Neural-network predictions for materials that may not exist:

ML-r2SCAN predicts that Ti5Ge3 on BP(110) has an interface energy of 1.04 J/m². ML-r2SCAN predicts that the GaP(110)/MoB interface has an interface energy of 1.70 J/m². ML-r2SCAN gives the ZnTe(110)/ZrB12 interface an interface energy of 1.69 J/m². ML-r2SCAN predicts that the 4H-SiC(0001)/TaMoN interface has an interface energy of 0.31 J/m². ML-r2SCAN predicts that the GaN(000-1)/TiCu2Al interface has an interface energy of 0.63 J/m². ML-r2SCAN predicts that the Ga2AsP(110)/PtSb interface has an interface energy of 0.60 J/m². ML-r2SCAN gives the Ga2AsSb(001)/IrO2 interface an interface energy of -1.82 J/m². ML-r2SCAN predicts that the InP(001)/V3Si interface has an interface energy of 0.30 J/m². ML-r2SCAN predicts that the BAs(001)/Dy interface has an interface energy of -1.89 J/m². ML-r2SCAN gives the Ga2AsP(001)/GdB6 interface an interface energy of 0.66 J/m². ML-r2SCAN predicts that the N-terminated diamond(001)/Nb interface has an interface energy of 1.66 J/m². ML-r2SCAN gives the ZnSe(110)/PdSi interface an interface energy of 0.98 J/m². ML-r2SCAN gives the InGaAs2(001)/Nb3Rh interface an interface energy of 0.49 J/m². ML-r2SCAN predicts that PdCu on Ge(111) has an interface energy of -0.46 J/m². ML-r2SCAN gives the AlGaN2(0001)/Y3Au2 interface an interface energy of 0.04 J/m². ML-r2SCAN predicts that the diamond(111)/Pt3Sn interface has an interface energy of 3.69 J/m². ML-r2SCAN gives HfOs on AlSb(001) an interface energy of 1.04 J/m². ML-r2SCAN gives the SiGe(001)/BaSi6 interface an interface energy of 0.05 J/m². ML-r2SCAN predicts that the AlSb(110)/TiAl3 interface has an interface energy of 1.25 J/m². ML-r2SCAN predicts that the Si(001)/Mo3Ge interface, with interfacial Pt has an interface energy of 0.78 J/m². ML-r2SCAN predicts that Na on AlN(10-10) has an interface energy of 1.91 J/m². ML-r2SCAN gives La on ZnO(0001) an interface energy of -7.06 J/m². ML-r2SCAN predicts that the Si(110)/NbB2 interface, with interfacial As has an interface energy of 1.10 J/m². ML-r2SCAN gives ErGa3 on InAlP2(001) an interface energy of -0.15 J/m². ML-r2SCAN predicts that the Cd2SeTe(110)/Mg interface has an interface energy of -0.81 J/m². ML-r2SCAN gives the Si(001)/ErH2 interface, with interfacial Pt an interface energy of 0.04 J/m². ML-r2SCAN gives the GaN(000-1)/YH2 interface an interface energy of 0.56 J/m². ML-r2SCAN gives Eu on 6H-SiC(000-1) an interface energy of 1.04 J/m². ML-r2SCAN predicts that the c-BN(110)/BaGe6 interface has an interface energy of 2.98 J/m². ML-r2SCAN predicts that the Cd2SeTe(001)/YPt2 interface has an interface energy of 0.13 J/m². ML-r2SCAN gives the BeTe(001)/TaRu interface an interface energy of 0.90 J/m². ML-r2SCAN predicts that the Cd2SeTe(001)/Cu2Sb interface has an interface energy of 0.49 J/m².